1. Sr₆Li₂GePt₃C₂ (Im3̄): ML-r²SCAN elastic constant C11 83 GPa
2. Y₄AgOS₂ (P2/m): ML-r²SCAN elastic constant C11 138 GPa
3. Ta₂Ru₃Si (P6₃/mmc): ML-r²SCAN elastic constant C11 428 GPa
4. LiAlSeS (Aem2): ML-r2SCAN+rVV10 elastic constant C11 72 GPa
5. TiRhPdAl (F4̄3m): ML-r²SCAN elastic constant C11 209 GPa
6. C₆H₈ClTlP₂ (C2/c): ML-r2SCAN+rVV10 elastic constant C11 22 GPa
7. Ti3Rh2Ni (P4/mmm): ML-r²SCAN elastic constant C11 265 GPa
8. Ni₈PtGe₂ (Immm): ML-r²SCAN elastic constant C11 283 GPa
9. PtZnAs (F-43m): ML-r²SCAN elastic constant C11 144 GPa
10. SrMg₂RhIn (P4/mmm): ML-r²SCAN elastic constant C11 131 GPa
11. Li₃Cu (Fm3̄m): ML-r²SCAN elastic constant C11 30 GPa
12. ErCu₃S₃ (R3̄): ML-r²SCAN elastic constant C11 146 GPa
13. Ca₂Cu₃MgAl₄ (P4̄m2): ML-r²SCAN elastic constant C11 103 GPa
14. Cd2As2O7 (Pc): ML-r²SCAN elastic constant C11 144 GPa
15. La₃Ni₂Ga₃ (C2/m): ML-r²SCAN elastic constant C11 93 GPa
16. Li₃C₁₂Te (P3̄m1): ML-r²SCAN elastic constant C11 432 GPa
17. Zr2GaC (P63/mmc): ML-r²SCAN elastic constant C11 278 GPa
18. Sc3Al3Co2Cu3Ir (R3m): ML-r²SCAN elastic constant C11 215 GPa
19. HfAu4Zn (C2/m): ML-r²SCAN elastic constant C11 197 GPa
20. Sr₄V₄ZnPd (P4/mbm): ML-r²SCAN elastic constant C11 63 GPa
21. Sr₃Zn₄Cu₂NiPd₂ (R3m): ML-r²SCAN elastic constant C11 107 GPa
22. La₆SiSb₂ (Amm2): ML-r2SCAN+rVV10 elastic constant C11 89 GPa
23. KTaSe₂ (P6₃/mmc): ML-r2SCAN+rVV10 elastic constant C11 135 GPa
24. TmZrAs (P4/nmm): ML-r²SCAN elastic constant C11 153 GPa